Properties predicted by machine learning for real and hypothetical materials (not simulated directly):

ML-r²SCAN run on Ag3RbFr2F6 (C2/c, No. 15) finished: ΔE_f = -1.97 eV atom⁻¹
ML-r²SCAN run on non-crystalline (SiO2)0.68(TiO2)0.32 (remark: a learned potential made the glass) finished: predicted band gap including tail states = 3.48 eV
ML-r2SCAN, from the Fermi surface run on Hf6Sc4Be2C9 (Pmmm) finished: average plasma frequency ω_p = 3.18 eV
ML-HSE run on Zn3CaO4(110) surface (Pmn2_1, No. 31), from the bulk band edges finished: IP = 5.99 eV
ML-r²SCAN run on AlCrUC (P-6m2, No. 187) finished: plasma frequency ω_p = 1.78 eV
ML-r2SCAN+rVV10 run on Cu3Te (Pmmn) (remark: without LO-TO splitting) finished: highest-frequency Γ mode without LO–TO splitting = 199 cm⁻¹
ML-r2SCAN+rVV10 run on amorphous Sn42Ge37Sb12Te9 oxide (remark: a learned potential made the glass) finished: Young's modulus = 82 GPa
ML-r²SCAN run on Al2Hf3N5 (I4/mmm) finished: modulus of rigidity = 178 GPa
an ML model of a learned potential run on non-crystalline Si0.81Ta0.16Y0.03O1.58N0.324 finished: mass density = 3.32 g/cm^3
ML-r²SCAN run on Mg2GeS4 (I-42m, No. 121) finished: lattice contribution to the thermal conductivity at 300 K (directional average, single isotope per element, r2SCAN + BTE) = 7.2 W m⁻¹ K⁻¹
ML-r²SCAN run on Si (Im-3m), dilute Te solute finished: impurity solution energy relative to its pure element = 1.48 eV
ML-r²SCAN run on In7Sc6Hf7Sb5S15 (R-3m, No. 166) finished: intrinsic resistivity at 300 K = 73 μΩ·cm
an ML model of a dielectric-dependent hybrid with spin–orbit coupling run on junction between β-(InxGa1−x)2O3 (x = 0.25) and β-(AlxGa1−x)2O3 (x = 0.25), pseudomorphic on β-Ga2O3(010) (remark: this method failed a lab check) finished: ΔE_c (β-Al0.5Ga1.5O3 relative to β-In0.5Ga1.5O3) = 0.97 eV
ML-r2SCAN+U run on MgTi4O8 (Imm2) finished: modulus of rigidity = 67 GPa
ML-r2SCAN+rVV10 on a learned potential's paths run on Pr3RuO7 (Amm2), Pr migration by the vacancy mechanism, charge: 2, path: the easiest finished: barrier height for migration = 1.68 eV
ML-r²SCAN run on CuFeMn2Te2As4 (P-6m2, No. 187) finished: predicted band gap E_g = 0.00 eV